Approximate values from a learned model for materials that may not exist (not simulated directly)

[ML-HSE06 hybrid DFT] copper manganese bromide CuMn3Br8 (R-3m): estimated band gap = 0.7 eV
[ML-HSE06 hybrid DFT] palladium tin arsenide PdSn5As4 (I4/mmm): estimated band gap = 0.0 eV
[ML-HSE06 hybrid DFT] cerium yttrium arsenide CeY4As5 (C2/m): estimated band gap = 0.0 eV
[ML-HSE06 hybrid DFT] HfZrGe2I8Cl4 (P1): estimated band gap = 2.8 eV
[ML-HSE06 hybrid DFT] SrLaScO4 (I4mm): estimated band gap = 4.8 eV
[ML-HSE06 hybrid DFT] ytterbium scandium selenide YbScSe3 (Cmcm): estimated band gap = 0.8 eV
[ML-HSE06 hybrid DFT] Mg2V3Cr3Cd4Pd6O33 (R3m): estimated band gap = 1.8 eV
[ML-HSE06 hybrid DFT] platinum tantalum nitride Pt7TaN16 (R-3): estimated band gap = 0.0 eV